{"compound": "LaHg₂AlS₄", "space_group": "No. 23", "method": "ML-r2SCAN shifted to the HSE06 gap", "RI at 589 nm (along c)": 2.9}